Approximate values from a learned model for known or invented materials (not simulated directly)

We ran ML-r2SCAN+rVV10 and r2SCAN on K2S5 (P2_12_12_1, no. 19) and found that its max. longitudinal piezo coefficient d is 2.3 pC/N. When AlLiCl4 (I-4, no. 82) is calculated with ML-r2SCAN+rVV10 and r2SCAN, the max. longitudinal piezo coefficient d is 7.2 pC/N. We ran ML-r2SCAN and PBEsol+U on Ca4MnSe4S (Imm2) and found that its max. longitudinal piezo coefficient d is 6.4 pC/N. We ran ML-PBEsol+U on EuTlAsS4 (Ama2, no. 40) and found that its max. longitudinal piezo coefficient d is 17.1 pC/N. When Cu2LuGdO2S2 (P4mm, no. 99) is calculated with ML-r2SCAN, the max. longitudinal piezo coefficient d is 14.4 pC/N. We ran ML-r2SCAN on InSrGeH (P3m1, no. 156) and found that its max. longitudinal piezo coefficient d is 6.2 pC/N. We ran ML-r2SCAN+U and HSE06 on FeLaSO6 (P312, no. 149) and found that its max. longitudinal piezo coefficient d is 4.2 pC/N. We ran ML-r2SCAN on CsH2AsO4 (P2_1, no. 4) and found that its max. longitudinal piezo coefficient d is 4.9 pC/N. We ran ML-r2SCAN on Nb4Na2BaO12 (Pc, no. 7) and found that its max. longitudinal piezo coefficient d is 53.6 pC/N. When SnNiV2TaSrO11 (P4_2nm, no. 102) is calculated with ML-r2SCAN+U and HSE06, the max. longitudinal piezo coefficient d is 7.2 pC/N. When Tc3Mo3InSe8 (R3, no. 146) is calculated with ML-r2SCAN+rVV10 and r2SCAN, the max. longitudinal piezo coefficient d is 5.9 pC/N. We ran ML-r2SCAN+rVV10 and r2SCAN on Ga2CdSe4 (I-4, no. 82) and found that its max. longitudinal piezo coefficient d is 3.5 pC/N. We ran ML-r2SCAN on Zr2CaBaN4 (P4mm, no. 99) and found that its max. longitudinal piezo coefficient d is 6.6 pC/N. When W2Mg3LaN7 (P1, no. 1) is calculated with ML-r2SCAN, the max. longitudinal piezo coefficient d is 13.9 pC/N. When HgSn2GeSeS3 (Cm, no. 8) is calculated with ML-r2SCAN, the max. longitudinal piezo coefficient d is 38.7 pC/N. We ran ML-r2SCAN on LaIn2YO6 (R3, no. 146) and found that its max. longitudinal piezo coefficient d is 3.6 pC/N. We ran ML-r2SCAN on Eu3MgIn3SiSb4As4 (I212121) and found that its max. longitudinal piezo coefficient d is 2.4 pC/N. When Ag2MgSnS4 (P-42m) is calculated with ML-r2SCAN, the max. longitudinal piezo coefficient d is 7.8 pC/N. We ran ML-r2SCAN on NiZnHfO4 (Pmn2_1, no. 31) and found that its max. longitudinal piezo coefficient d is 3.2 pC/N. When MnCaTeO6 (P312, no. 149) is calculated with ML-r2SCAN+U and HSE06, the max. longitudinal piezo coefficient d is 1.9 pC/N. We ran ML-r2SCAN and HSE06 on FeIn4OS6 (P6_3mc, no. 186) and found that its max. longitudinal piezo coefficient d is 7.2 pC/N. When AgIn5S8 (P-42m) is calculated with ML-r2SCAN+rVV10 and r2SCAN, the max. longitudinal piezo coefficient d is 8.4 pC/N. When CaYb(CN2)I2 (Cm) is calculated with ML-r2SCAN, the max. longitudinal piezo coefficient d is 3.2 pC/N. We ran ML-r2SCAN on TlLi4SbO6 (C2, no. 5) and found that its max. longitudinal piezo coefficient d is 8.9 pC/N.